Estimates from a network trained on simulations for known or invented materials

[ML-DFT (r2SCAN)] Sr3Ni2In3 [P-62m], (10-10) surface plane: E_vac − EF = 2.76 eV
[ML-HSE06 + spin-orbit coupling] junction between InxGa1−xAs (x = 0.9375) and In0.25Al0.375Ga0.375As grown on GaAs(001) (remark: this method failed a lab check): barrier height for holes going from the first layer to the second layer = 0.42 eV
[ML-DFT (r2SCAN)] Ti5SiGa2 [P6/mmm]: bulk modulus K = 131 GPa
[ML-DFT (r2SCAN)] Ba(AsF6)F [P-1]: optical dielectric constant = 2.18
[ML-r²SCAN, from the Fermi surface] CuRu [P4/mmm]: average Drude plasma frequency = 6.70 eV
[ML-DFT (r2SCAN)] amorphous La55Al24Si21 oxide (remark: a learned potential made the glass): formation energy = -3.45 eV/atom
[ML-r²SCAN+rVV10] Ba2H3Se4O12F [P2_1]: hole effective mass = 10.3 m_0
[ML-r²SCAN+rVV10] Ba2Ag3IrBi4 [P-4m2]: intraband plasma frequency = 3.64 eV
[an ML model of a dielectric-dependent hybrid + spin-orbit coupling] LaGaO3/Ba0.5Pb0.5Sn0.25Ti0.75O3 on CaZr0.5Ge0.5O3(001) (remark: this method failed a lab check): barrier height for electrons going from the first layer to the second layer = -2.23 eV
[ML-r²SCAN+rVV10] GeSe (001) (Pnma) covered by Lu2O3 (110) (Ia-3) (remark: this method failed a lab check): work of separation (WoS) = 0.95 J/m^2
[ML-DFT (r2SCAN)] Cs3Na2LiTi3O9 [Cmcm]: static dielectric constant = 9.8
[ML-r²SCAN with HSE06 band edges] Cd25Se12S8O5 [Pmma], O antisite on the Se site, optimal growth conditions for forming the defect (remark: further charges may be stable): formation energy (EF = Eg/2) = 0.57 eV